Surrogate-model predictions

TiO2 (space group P42/mnm), P migration by the interstitial mechanism, rutile, charge +1 / estimated r²SCAN / migration barrier 0.94 eV